Estimates from a network trained on simulations for real and hypothetical materials

glassy Ge$_{35}$Ga$_{16}$S$_{49}$ was studied in ML-r2SCAN+D3 (remark: a learned potential made the glass), where its formation energy equals -0.3 eV/atom. Within ML-r2SCAN, glassy Y$_{0.42}$Si$_{0.4}$Al$_{0.18}$O$_{0.904}$N$_{0.531}$ (remark: a learned potential made the glass) is found to have a formation energy of -2.6 eV/atom. Within ML-r2SCAN+D3, amorphous Ge48Sb10Se42 (remark: a learned potential made the glass) is found to have a formation energy of -0.1 eV/atom. glassy As$_{23}$Sb$_7$Se$_{58}$S$_{12}$ was studied in ML-r2SCAN+D3 (remark: a learned potential made the glass), where its formation energy equals 0.0 eV/atom. amorphous As38Si15Se47 was studied in ML-r2SCAN+D3 (remark: a learned potential made the glass), where its formation energy equals -0.1 eV/atom. glassy Te$_{16}$Se$_{84}$ was studied in ML-r2SCAN+D3 (remark: a learned potential made the glass), where its formation energy equals 0.1 eV/atom. Within ML-r2SCAN+D3, glassy Ge$_{37}$Si$_{12}$Se$_{45}$Te$_6$ (remark: a learned potential made the glass) is found to have a formation energy of -0.1 eV/atom. glassy 54.1SiO$_2$-18.2La$_2$O$_3$-16.9Y$_2$O$_3$-10.8TiO$_2$ (mol%) was studied in ML-r2SCAN (remark: a learned potential made the glass), where its formation energy equals -3.4 eV/atom.